# Estimates from a network trained on simulations for materials that may not exist

ML-r²SCAN+rVV10 with HSE06 band edges run on K2 Pb1 S4 U1 in P2/m, vacant sulfur site, in the growth limit that most favours this defect (remark: further charges may be stable) finished: energy of defect formation with the Fermi level at the gap centre = 1.5 eV
an ML model of the study of a defect (r²SCAN+rVV10, against HSE06's band edges, with one trapped carrier's self-interaction removed) run on Cr1 Mg4 N4 Se1 in I-4, substitutional cobalt on the magnesium site (remark: further charges may be stable) finished: defect formation energy at mid-gap under the most favorable growth conditions = 1.4 eV